1. a-Ga₁₇Ge₈Sb₁₃Te₆₂: ML-r2SCAN (remark: a learned potential made the glass) dielectric constant κ (static) 26.7
2. a-Si₀.₄₆Lu₀.₂₆Zr₀.₂₁Ga₀.₀₇O₁.₈₃₅: ML-r2SCAN (remark: a learned potential made the glass) dielectric constant κ (static) 9.9
3. a-Ti₀.₅₅Zr₀.₄₅O₂: ML-r2SCAN (remark: a learned potential made the glass) dielectric constant κ (static) 27.3
4. a-Si₀.₆₂Y₀.₂₁Al₀.₁₇O₁.₈₁: ML-r2SCAN (remark: a learned potential made the glass) dielectric constant κ (static) 6.99
5. a-Al₀.₈₁Y₀.₁₁Ga₀.₀₈OxNy (N/(N+O) = 0.13): ML-r2SCAN (remark: a learned potential made the glass) dielectric constant κ (static) 10.2
6. a-Zr₀.₄₅Mg₀.₂₃Ti₀.₂₁Sr₀.₁₁O₁.₆₆: ML-r2SCAN (remark: a learned potential made the glass) dielectric constant κ (static) 19.9
7. amorphous Al58Mo33Si9 oxide: ML-r2SCAN (remark: a learned potential made the glass) dielectric constant κ (static) 9.2
8. a-As₁₉Ge₅₅Se₂₆: ML-r2SCAN (remark: a learned potential made the glass) dielectric constant κ (static) 21.0
9. a-H₃₆N₁₁Y₇Zr₄₆ (1.956 g/cc): ML-r2SCAN (remark: a learned potential made the glass) dielectric constant κ (static) 15.9
10. a-In₀.₇W₀.₁₆Hf₀.₁₄O₁.₈₁: ML-r2SCAN (remark: a learned potential made the glass) dielectric constant κ (static) 17.4
11. amorphous Ba67Si33 oxide: ML-r2SCAN (remark: a learned potential made the glass) dielectric constant κ (static) 13.5
12. a-Si₀.₆₆Zn₀.₂₂Al₀.₁₂O₁.₇₂: ML-r2SCAN (remark: a learned potential made the glass) dielectric constant κ (static) 5.50